Properties predicted by machine learning for possibly hypothetical materials.

ML-r2SCAN meta-GGA predicts that K$_{4}$TeS$_{5}$ [I4/m] has a net magnetization of 0.000 μB per atom.
ML-r²SCAN+U gives BaBiFeNbO$_{6}$ [P2$_{1}$] an energy of the lowest non-ferromagnetic order relative to the ferromagnetic state of -6 meV per magnetic atom.
ML-r2SCAN meta-GGA gives Ba$_{7}$LaMnAs$_{15}$O$_{48}$ [P1] a site magnetic moment (max.) of 3.54 Bohr magnetons.
ML-r²SCAN+rVV10 predicts that rhombohedral MgB$_{9}$N (01$\bar{1}$5) covered by orthorhombic ScGe (111) has an interface dipole potential step ΔV of -0.36 eV.